Neural-network predictions for possibly hypothetical materials (not first-principles results).

At the ML-r2SCAN level, Y4SiTe3 (P2/c, monoclinic) shows an electrical resistivity at 300 K of 32.1 μΩ cm.
According to ML-PBEsol, La6MgSi2 (Immm) has an electrical resistivity at 300 K of 273 μΩ cm.
According to ML-r2SCAN, Sn2Ni4O (I4mm, tetragonal) has an electrical resistivity at 300 K of 31.8 μΩ cm.
At the ML-PBEsol + SOC level, Pb3Ge (P-4m2, tetragonal) shows an electrical resistivity at 300 K of 73 μΩ cm.
According to ML-r2SCAN, hexagonal copper(I) phosphide has an electrical resistivity at 300 K of 39.5 μΩ cm.
At the ML-r2SCAN level, Zr3In5 (Cmcm) shows an electrical resistivity at 300 K of 42.5 μΩ cm.
At the ML-PBEsol level, Ir16Co3Na (P4/mmm, tetragonal) shows an electrical resistivity at 300 K of 26.8 μΩ cm.
According to ML-PBEsol, TaZr4C4 (I4/m, tetragonal) has an electrical resistivity at 300 K of 27.1 μΩ cm.
At the ML-PBEsol level, Ta4YC4 (I4/m, tetragonal) shows an electrical resistivity at 300 K of 22.7 μΩ cm.
At the ML-r2SCAN level, MnNiSc (Pnma, orthorhombic) shows an electrical resistivity at 300 K of 52 μΩ cm.
At the ML-r2SCAN level, AlCo2CaSi2 (Cmcm, orthorhombic) shows an electrical resistivity at 300 K of 20.6 μΩ cm.
According to ML-PBEsol, TaC6 (P-31m, trigonal) has an electrical resistivity at 300 K of 15.4 μΩ cm.
At the ML-PBEsol level, Ni13Sr (Fm-3c, cubic) shows an electrical resistivity at 300 K of 8.0 μΩ cm.
According to ML-r2SCAN, Nb5Al3B (P63/mcm) has an electrical resistivity at 300 K of 48 μΩ cm.
According to ML-PBEsol, Ti2In4HgSb2Se6 (C2/m) has an electrical resistivity at 300 K of 96 μΩ cm.
According to ML-r2SCAN, Ni6Zr6P17 (I-43m, cubic) has an electrical resistivity at 300 K of 84 μΩ cm.
According to ML-r2SCAN, V4AlBeHoB8 (P-1, triclinic) has an electrical resistivity at 300 K of 26.3 μΩ cm.
According to ML-r2SCAN, CuZrGeAs (P4/nmm, tetragonal) has an electrical resistivity at 300 K of 18.2 μΩ cm.
At the ML-r2SCAN level, SrAuSb (F-43m) shows an electrical resistivity at 300 K of 56 μΩ cm.
At the ML-r2SCAN level, BeFeSi (Pnma, orthorhombic) shows an electrical resistivity at 300 K of 44.4 μΩ cm.
At the ML-r2SCAN level, ordered Zr0.5Ti0.5N (R-3m, rhombohedral) shows an electrical resistivity at 300 K of 20.6 μΩ cm.
At the ML-PBEsol + SOC level, Sn2NiMn (P63/mmc, hexagonal) shows an electrical resistivity at 300 K of 20.5 μΩ cm.
According to ML-r2SCAN, Zn3Pt4Ge (Pmmm, orthorhombic) has an electrical resistivity at 300 K of 9.5 μΩ cm.
According to ML-r2SCAN, Sn3RuMn12 (Im-3m, cubic) has an electrical resistivity at 300 K of 65 μΩ cm.